Output of a DFT surrogate (not calculations):

[ML-r²SCAN+rVV10 with HSE06 band edges] PdSe(001) on top of cubic ZnS(100): valence band offset Ev(PdSe) − Ev(ZnS) = 0.53 eV
[ML-r²SCAN+rVV10 with HSE06 band edges] BAs(110) on top of perovskite CaSnO3(010), lattice match 4: valence band offset Ev(BAs) − Ev(CaSnO3) = 3.17 eV
[ML-r²SCAN+rVV10 with HSE06 band edges] Ga2AsP(100) [zincblende (110)] on top of In4Sn3O12(01-1): valence band offset Ev(Ga2AsP) − Ev(In4Sn3O12) = 2.83 eV
[ML-r²SCAN+rVV10 with HSE06 band edges] NaErS2(10-14) on top of GeSe(100), lattice match 2 (remark: 4f levels left out): valence band offset Ev(NaErS2) − Ev(GeSe) = -1.26 eV
[ML-r²SCAN+rVV10 with HSE06 band edges] NaF(100) on top of 4H SiC(11-20): valence band offset Ev(NaF) − Ev(SiC) = -5.76 eV
[ML-r²SCAN+rVV10 with HSE06 band edges] BaMg2As2(0001) on top of CuAlTe2(110): valence band offset Ev(BaMg2As2) − Ev(CuAlTe2) = -0.18 eV
[ML-r²SCAN+rVV10 with HSE06 band edges] GdTaO4(010) on top of Si(110), lattice match 2 (remark: 4f levels left out): valence band offset Ev(GdTaO4) − Ev(Si) = -4.23 eV
[ML-r²SCAN+rVV10 with HSE06 band edges] R-3m BaSiF6(11-20) on P63/m Sr3GaN3(0001): valence band offset Ev(BaSiF6) − Ev(Sr3GaN3) = -5.96 eV
[ML-r²SCAN+rVV10 with HSE06 band edges] P-4m2 CdZnTe2(100) [zincblende (110)] on P3121 AlAsO4(0001): valence band offset Ev(CdZnTe2) − Ev(AlAsO4) = 3.67 eV
[ML-r²SCAN+rVV10 with HSE06 band edges] InAs(110) on top of InGaAs2(112) [zincblende (110)]: valence band offset Ev(InAs) − Ev(InGaAs2) = -0.14 eV
[ML-r²SCAN+rVV10 with HSE06 band edges] Li2ZrF6(10-10) on top of MgTe(11-20): valence band offset Ev(Li2ZrF6) − Ev(MgTe) = -5.86 eV
[ML-r²SCAN+rVV10 with HSE06 band edges] CaI2(0001) on top of Se(10-10): valence band offset Ev(CaI2) − Ev(Se) = -1.51 eV